Machine-learning estimates, not calculations

compound	symmetry	system	functional	remark	result
bulk hexagonal BN	-	Fe on B's site next to Ta on B's site	ML-predicted HSE06	-	binding energy (positive if they attract) (Fe_B(0) + Ta_B(+1) → Fe_B–Ta_B(+1)) 1.8 eV
Y3Al5O12	Ia-3d	C migration by the interstitial mechanism, garnet, charge -2	surrogate r2SCAN	-	long-range migration barrier 1.32 eV
β-Ga2O3	-	Li replacing a Ga atom next to Re on the Ga site	ML-HSE06	-	binding energy (positive if they attract) (Li_Ga(-1) + Re_Ga(+2) → Li_Ga–Re_Ga(+1)) 2.3 eV
4H-SiC	-	Ge substituting for C next to substitutional Sc on the Si site	ML-estimated HSE06	shallow levels aren't counted	+1/0 charge-state transition energy above the VBM 0.66 eV
B1 MgO	-	yttrium at a magnesium site next to an extra, interstitial fluorine atom	ML-estimated HSE06	shallow levels aren't counted	energy of the +1/0 transition above the valence band top 0.63 eV
wurtzite ZnO	-	F_O-Y_Zn complex	surrogate HSE06	-	binding energy (positive if they attract) (F_O(+1) + Y_Zn(+1) → F_O–Y_Zn(+2)) -0.54 eV
wurtzite GaN	-	Ge on Ga's site next to interstitial Ga	estimated HSE06	-	charge-conserving binding energy for Ge_Ga(+1) + Ga_i(+3) → Ge_Ga–Ga_i(+4) -1.53 eV
ZrO2	P21/c	migration of interstitial Al, monoclinic, charge +3	surrogate r2SCAN	-	activation energy for migration 2.21 eV
cassiterite (SnO2)	-	Al on Sn's site next to Mg on Sn's site	ML-HSE06	shallow levels aren't counted	location of ε(-1/-2) above the valence band edge 1.55 eV
α-Al2O3	-	one Li atom in place of a host Al atom and Li at an interstitial site on neighbouring sites	surrogate HSE06	shallow levels aren't counted	+1/0 level, VBM-referenced 0.86 eV
HfZrO4	Pc	Ca on Zr's site next to Zn on Hf's site, an ordered alloy	surrogate HSE06	shallow levels aren't counted	energy of the +1/0 transition above the valence band top 0.53 eV
2H-WSe2	-	As on Se's site next to Nb on W's site	ML-estimated HSE06	-	fixed-charge binding energy (q = 0) 0.2 eV
monoclinic HfO2	-	Be at a Hf site paired with a La_Hf substitution	ML-predicted HSE06	-	reaction energy gain for Be_Hf(+1) + La_Hf(0) → Be_Hf–La_Hf(+1) 1.73 eV
zinc-blende GaAs	-	Cu_i-H_i complex	estimated HSE06	-	energy lowering upon pairing, Cu_i(+1) + H_i(+1) → Cu_i–H_i(+2) -0.12 eV
hafnon, HfSiO4	-	S_O-Y_Si complex	surrogate HSE06	-	energy gain upon S_O(+2) + Y_Si(-1) → S_O–Y_Si(+1) 2.27 eV
silicon	-	complex of the Mn_i defect and Br on the Si sublattice at nearest-neighbour separation	ML-HSE06	shallow levels aren't counted	ε(+1/0) above the valence band maximum 0.79 eV
LiTaO3	-	S on the O site paired with a O vacancy in the 0 charge state, rhombohedral	estimated r2SCAN	-	migration enthalpy 3.44 eV
germanium	-	nearest-neighbour configuration of F at an interstitial site and an extra Ni atom between lattice sites	surrogate HSE06	shallow levels aren't counted	location of ε(+1/-1) above the valence band edge 0.11 eV
bixbyite In2O3	-	interstitial C atoms, q = +4	ML-estimated r2SCAN	-	migration energy 1.71 eV
cubic BAs	F-43m	first-neighbour pair formed by the K_i defect and the Co interstitial	ML-predicted HSE06	-	fixed-charge binding energy (q = 0) 0.34 eV
alpha-quartz SiO2	P3221	vacancy of Si next to interstitial Cu	ML-predicted HSE06	-	association energy for v_Si(-3) + Cu_i(+1) → v_Si–Cu_i(-2) 5.61 eV
zinc-blende ZnSe	-	La on the Zn site next to Sc on the Zn site	surrogate HSE06	-	neutral complex dissociation energy -0.18 eV
β-Si3N4	-	first-neighbour pair formed by Nb substituting for Si and P on the Si sublattice	estimated HSE06	-	binding energy (positive if they attract) (between neutral defects) 1.84 eV
tetragonal SrTiO3	-	mobile interstitial F with charge -1	estimated r2SCAN	-	hopping barrier for long-range diffusion 1.05 eV
Cu2O	Pn-3m	Cd_Cu-F_O complex	ML-estimated HSE06	-	binding energy of the complex formed via Cd_Cu(+1) + F_O(-1) → Cd_Cu–F_O(0) 1.23 eV
quartz-type GeO2	-	beryllium in place of one germanium atom next to interstitial hydrogen	estimated HSE06	-	pair binding energy for a Fermi level at the host's own trapped hole's level 0.5 eV
cubic Y2O3	-	nearest-neighbour pair of one Ti atom in place of a host Y atom and the Hf-on-Y substitution	ML-HSE06	shallow levels aren't counted	-1/-2 level below the conduction band minimum 0 eV
InGaZnO4	P2/m	one Mg atom in place of a host In atom adjacent to the Sn-on-Ga substitution, an ordered alloy	ML-predicted HSE06	shallow levels aren't counted	thermodynamic +1/0 level above the valence band 0.16 eV
NiSi2	-	Ag_Si + V_Si complex, fluorite-type	estimated r2SCAN	-	migration barrier 1.9 eV